Crystal; Symmetry; System; Method; Remark; Result
tetragonal ordered Ba0.5Sr0.5Cu3SbO5; P4/nmm, No. 129; -; ML-HSE06; -; predicted band gap 1.18 eV
monoclinic Ca2 N3 V1; C2/c, No. 15; native vanadium interstitial, in the growth that favours it most; ML-r2SCAN with HSE06 band edges; further charges may be stable; ΔHf (EF = E_VBM + Eg/2) 1.87 eV
orthorhombic Ba4 Ir2 O10 Pt1; Cmc21, No. 36; -; ML-r2SCAN; -; hole effective mass 6.0 m_0
tetragonal Br1 Ga7 Pb2 Sc2 Zn1; P4bm, No. 100; -; ML-HSE06; -; predicted band gap 0.00 eV
Y2Mo3O12; Pbcn; (100) surface; ML-r2SCAN; -; ionization potential 8.17 eV
LiF (100)/CaBr2 (110) interface, coincidence cell 2; -; -; ML-r2SCAN+rVV10 with HSE06 band edges; -; ΔEv (LiF relative to CaBr2) -2.02 eV
ZnSTe (Te fraction 0.5)/AlGaAs (Al fraction 0.625), pseudomorphic on ZnSe(001); -; -; ML-HSE06+SOC; this method failed a lab check; ΔEc (Al0.625Ga0.375As relative to ZnS0.5Te0.5) -0.04 eV
orthorhombic As1 S5 Y7; Cmcm, No. 63; -; ML-HSE06; -; predicted band gap 0.00 eV